Q: What does ML-r²SCAN give for Gd1 O3 Pt1 Rb1 [Pm, #6]?
A: The E$_f$ is -2.14 eV atom⁻¹.

Task: estimate the ML-r²SCAN result for CaZr2TeO8 [Cmmm].
Answer: effective mass of holes 2.25 m_e

Task: estimate the ML-r²SCAN result for Ca3 Ga4 Sn2(1 3 1) surface [C2/m, #12].
Answer: workfunction 3.86 eV

Task: estimate the ML-r²SCAN result for MnRh3Al2 [P-3m1].
Answer: Drude plasma frequency 4.05 eV

Q: What does ML-r²SCAN give for Cu6 Ge1 Si1 [Fm$\bar{3}$m, #225]?
A: The Drude plasma frequency is 7.68 eV.

Q: What does ML-r2SCAN+rVV10 give for amorphous Al69Cu14Mg13B4 oxide (remark: a learned potential made the glass)?
A: The modulus of elasticity is 136 GPa.

Task: estimate the ML-HSE06 result for N on Ga's site in Y2GaN3 [Pnma] (remark: further charges may be stable).
Answer: charge-state transition level (0/+1) referenced to the VBM 1.22 eV

Task: estimate the ML-r²SCAN result for Cl and Ba on each other's sites in B3 Ba5 Cl1 O9 [C222$_1$, #20] (charge: 0).
Answer: formation energy of a pair of neighbouring anti-site defects 4.14 eV

Task: estimate the ML-r2SCAN+rVV10 result for a-Nb$_2$O$_5$-HfO$_2$-SiO$_2$ (molar ratio 29.9:35.1:35.1) (remark: a learned potential made the glass).
Answer: per-atom formation energy -3.09 eV atom⁻¹

Q: What does ML-HSE06+SOC give for the InAlAs (31.25% In)/In$_{0.125}$Al$_{0.3125}$Ga$_{0.5625}$As$_{0.8125}$P$_{0.1875}$ heterojunction on a (001) InP substrate (remark: this method failed a lab check)?
A: The band offset VBM(In$_{0.3125}$Al$_{0.6875}$As) − VBM(In$_{0.125}$Al$_{0.3125}$Ga$_{0.5625}$As$_{0.8125}$P$_{0.1875}$) is -0.24 eV.

Q: What does ML-r²SCAN give for Ba and Au on each other's sites in Ag1 Au1 Ba1 Mg2 [I4mm, #107] (charge: 0)?
A: The formation energy of a pair of neighbouring anti-site defects is 3.28 eV.

Task: estimate the ML-HSE06 result for Sr4Nb2O9 [P63/m].
Answer: ε(0) 15.3